Estimated by a model fitted to DFT

Q: What does ML-predicted r2SCAN+rVV10 give for tantalum(110)/ruthenium diboride (110)?
A: The work of separation is 5.44 J/m².